Predictions of a model fitted to DFT (not first-principles results)

ML-r²SCAN run on monoclinic LiY2AgS4 (P2/m), (0 0 1) facet finished: ionization potential = 5.17 eV